Machine-learning estimates, not calculations

surrogate r2SCAN+rVV10 gives I4/mmm TiAl3(001) on R-3m CuCrO2(1-102) (remark: this method failed a lab check: work of separation) a work of separation of 2 J/m².

surrogate r2SCAN+rVV10 predicts that monoclinic CuAl (10-1) covered by cubic VN (100) has a work of separation of 1.4 J/m².

surrogate r2SCAN+rVV10 gives cubic Cu₂O (110) covered by orthorhombic Ga (111) (remark: this method failed a lab check: work of separation) a work of separation of 2 J/m².

surrogate r2SCAN+rVV10 gives cubic ZrO₂ (111) covered by cubic Nb₃Au (111) (remark: this method failed a lab check: work of separation) a work of separation of 2 J/m².

surrogate r2SCAN+rVV10 gives tetragonal ZnSnAs₂ (110) covered by rhombohedral Ni₃Se₂ (01-12) (remark: this method failed a lab check: work of separation) a work of separation of 1.3 J/m².

surrogate r2SCAN+rVV10 gives V(110) on B-ended MgB2(10−14) (aluminium diboride structure) (remark: this method has passed no lab check, and failed one on pairs that react) a work of separation of 3.5 J/m².

surrogate r2SCAN+rVV10 gives I4/m Nb21S8(110) on Im-3m Nb(110) a work of separation of 4.2 J/m².

surrogate r2SCAN+rVV10 predicts that tetragonal BaHBr (001) covered by cubic CdSe (110) has a work of separation of 0.2 J/m².

surrogate r2SCAN+rVV10 gives cubic Na₂Se (111) covered by cubic SrPd₂ (111) (remark: this method failed a lab check: work of separation) a work of separation of 0.8 J/m².

surrogate r2SCAN+rVV10 predicts that rhombohedral RbTbS₂ (10-14) covered by cubic AgBr (110) has a work of separation of 0.8 J/m².

surrogate r2SCAN+rVV10 gives hexagonal BeO (10-10) covered by cubic NdTe (100) (remark: this method failed a lab check: work of separation) a work of separation of 0.9 J/m².

surrogate r2SCAN+rVV10 gives cubic ZrC (100) covered by cubic TiIr₃ (100) a work of separation of 3.3 J/m².